Machine-learning estimates, not calculations

## aluminum nitride, defect pair of substitutional chlorine on the nitrogen site and substitutional tantalum on the aluminum site (Cl$_{N}$–Ta$_{Al}$)
surrogate DFT-HSE06 results
pairing energy (Cl$_{N}^{••}$ + Ta$_{Al}^{•}$ -> (Cl$_{N}$-Ta$_{Al}$)$^{•••}$, energy released on pairing): -0.88 eV

## alpha-Al2O3 [R-3c], In on Al's site next to Zn on Al's site
ML-predicted DFT-HSE06 results
pairing energy (In$_{Al}$′′ + Zn$_{Al}$′ -> (In$_{Al}$-Zn$_{Al}$)′′′, energy released on pairing): -0.62 eV

## gallium nitride, defect pair of substitutional yttrium on the gallium site and interstitial fluorine (Y$_{Ga}$–F$_{i}$)
surrogate DFT-HSE06 results
pairing energy (Y$_{Ga}^{×}$ + F$_{i}^{•}$ -> (Y$_{Ga}$-F$_{i}$)$^{•}$, energy released on pairing): 0.55 eV

## silicon, defect pair of aluminum at a substitutional site and calcium at a substitutional site (Al$_{Si}$–Ca$_{Si}$)
ML-DFT-HSE06 results
pairing energy (n-type limit, E$_F$ = E$_c$, energy released on pairing): -0.04 eV

## germanium, defect pair of bismuth at a substitutional site and interstitial sodium (Bi$_{Ge}$–Na$_{i}$)
ML-predicted DFT-HSE06 results
pairing energy (Bi$_{Ge}^{•}$ + Na$_{i}^{•}$ -> (Bi$_{Ge}$-Na$_{i}$)$^{••}$, energy released on pairing): -0.26 eV

## zircon-type hafnium silicate, defect pair of substitutional manganese on the silicon site and interstitial iron (Mn$_{Si}$–Fe$_{i}$)
estimated DFT-HSE06 results
pairing energy (n-type limit, E$_F$ = E$_c$, energy released on pairing): -0.08 eV

## rutile germanium dioxide [P4$_2$/mnm], defect pair of substitutional gallium on the germanium site and substitutional scandium on the germanium site (Ga$_{Ge}$–Sc$_{Ge}$)
ML-DFT-HSE06 results
pairing energy (neutral pair from neutral constituents, energy released on pairing): 0.68 eV

## zinc oxide, defect pair of substitutional magnesium on the zinc site and substitutional zirconium on the zinc site (Mg$_{Zn}$–Zr$_{Zn}$)
estimated DFT-HSE06 results
pairing energy (Mg$_{Zn}^{×}$ + Zr$_{Zn}^{••}$ -> (Mg$_{Zn}$-Zr$_{Zn}$)$^{••}$, energy released on pairing): 0.02 eV

## hafnium oxide [Pca2$_1$], defect pair of substitutional boron on the hafnium site and substitutional sulfur on the oxygen site (B$_{Hf}$–S$_{O}$)
estimated DFT-HSE06 results
pairing energy (Fermi level at the host's own trapped hole's level, energy released on pairing): 4.31 eV

## 4H-silicon carbide, defect pair of substitutional titanium on the carbon site and interstitial chromium (Ti$_{C}$–Cr$_{i}$)
ML-DFT-HSE06 results
pairing energy (Ti$_{C}^{×}$ + Cr$_{i}^{×}$ -> (Ti$_{C}$-Cr$_{i}$)$^{×}$, energy released on pairing): 1.03 eV

## cubic indium oxide, defect pair of substitutional aluminum on the indium site and substitutional calcium on the indium site (Al$_{In}$–Ca$_{In}$)
ML-estimated DFT-HSE06 results
pairing energy (E$_F$ = E$_v$ + E$_g$/2, energy released on pairing): 0.06 eV

## beta-Ga2O3 [C2/m], Ni on Ga's site next to Zn on Ga's site
ML-DFT-HSE06 results
pairing energy (Ni$_{Ga}^{×}$ + Zn$_{Ga}$′ -> (Ni$_{Ga}$-Zn$_{Ga}$)′, energy released on pairing): 0.13 eV